Wherever a method is named below, the value is a machine-learned estimate of what it would give, not a calculation or measurement. Some random noise has been added.

Question: For the F_N–Bi_N pair in zinc-blende BN, what is the E_bind (neutral defects, energy cost of separating the pair) in ML-estimated HSE06? Answer: -0.3 eV.
System: the Sb–Al complex (Sb_P–Alᵢ) in InP; functional: ML-estimated HSE06; complex binding energy for neutral pair from neutral constituents (energy released on pairing): about 0.1 eV.
Note on Mn at an interstitial site next to Fe at an interstitial site in sinoite (disilicon dinitride oxide): pair binding energy for neutral pair from neutral constituents (> 0 is attractive) with ML-estimated HSE06 is 2.49 eV.
As for As on O's site next to interstitial Cl in anatase TiO2 (I41/amd), the binding energy of the complex (neutral pair from neutral constituents, isolated defects minus complex) with ML-estimated HSE06 comes out at 2.38 eV.
ML-estimated HSE06 puts the binding energy (positive if bound) for neutral pair from neutral constituents for an interstitial Fe atom neighboring an interstitial Cr atom in zinc-blende cadmium(II) telluride (F-43m, cubic) at about 3.3 eV.
